# Estimates from a network trained on simulations for known or invented materials

[ML-HSE06] C8H10Ag8O4In2 in C2/c: estimated band gap = 2.23 eV
[ML-HSE06] Mn₇Cu₃Ag₂F₂₆ in P1̄: estimated band gap = 0.74 eV
[ML-DD-RSH-CAM with spin-orbit coupling] silver aluminum oxide (AgAlO₂) in R32: estimated band gap = 3.61 eV
[ML-HSE06] Ca₁₆Zr₉Sb₇O₄₁N₇ in P1: estimated band gap = 4.03 eV
[ML-HSE06] BaZnPdSb2 in I-4m2: estimated band gap = 0.00 eV
[ML-HSE06] InVBr₃ in C2/m: estimated band gap = 2.77 eV
[ML-HSE06] Ba7MgGe16O40 in P1: estimated band gap = 4.74 eV
[ML-HSE06] Tm₃AlO₆ in Ia3̄ (remark: 4f levels left out): estimated band gap = 4.65 eV